Predictions of a model fitted to DFT for real and hypothetical materials (not first-principles results).

At the ML-r2SCAN+rVV10 with HSE06 band edges level, the interface between nickel(111) and lanthanum aluminate (101̄0) shows a barrier height ΦBn of 2.02 eV. According to ML-r2SCAN+rVV10, NiAl(110) on Zr-ended SrZrO3(101) (orthorhombic perovskite structure) (remark: this method failed a lab check) has an interface separation energy of 1.45 J/m². According to ML-r2SCAN+rVV10, 2L-TaSe₂Cl₂ (remark: this method failed a lab check) has a separation energy per unit area of 0.234 J/m². At the ML-r2SCAN+U level, Ba2Mn(OLi)6 [P21/c] shows an electron band mass of 1.19 m0. According to ML-r2SCAN meta-GGA, a Mg₈Rh₂Pd(112) slab [C2/m, monoclinic] has an electron work function of 3.89 eV. At the ML-HSE06 hybrid DFT level, Sm₂V₅Se₈ [Immm, orthorhombic] (remark: 4f levels left out) shows a predicted band gap of 1.81 eV. At the ML-r2SCAN+rVV10 with HSE06 band edges level, the interface between molybdenum(110) and lead(II) oxide (001) shows a barrier height ΦBn of 0.60 eV. At the ML model of a dielectric-dependent hybrid + SOC level, Ba0.5Sr0.5Hf0.75Ti0.25O3/AgTaO3 on LaInO3(001) (remark: this method failed a lab check) shows a hole barrier from Ba₀.₅Sr₀.₅Hf₀.₇₅Ti₀.₂₅O₃ into AgTaO₃ of -0.68 eV. According to ML-r2SCAN with HSE06 band edges, aluminum arsenide (110) covered by Zr₅Si₃ (remark: this method failed a lab check) has a barrier height ΦBn of 0.66 eV. According to ML-HSE06 hybrid DFT, Bi₂Sn₂S₅ [C2/m, monoclinic] has a predicted band gap of 0.62 eV. According to ML-r2SCAN with HSE06 band edges, Ga₂AsP(110) covered by erbium monosilicide (remark: this method failed a lab check; 4f levels left out) has a barrier height ΦBn of 0.95 eV. At the ML model of the study of adsorption in HSE06 (starting from r2SCAN's structures) level, a Ca₂Ru₂GeSi(001) slab [P4mm, tetragonal] shows a H adsorption energy (HSE06) of -0.23 eV. According to ML-r2SCAN meta-GGA, TlLiS [Pnna, orthorhombic] has an electron band mass of 0.40 m0. According to ML-r2SCAN+rVV10, lithium(110) on cadmium telluride (110) (remark: this method failed a lab check) has a work of separation per unit area of 1.26 J/m². At the ML-HSE06 hybrid DFT level, a Znᵢ center in zinc selenide [F4̄3m, cubic] (remark: further charges may be stable) shows an ε(1+/0) − Ev of 2.10 eV. According to an ML model of the study of adsorption in HSE06 (starting from r2SCAN's structures), the (101) surface of BaMg6Be2O9 [Cm] has a H adsorption energy (HSE06) of 0.48 eV.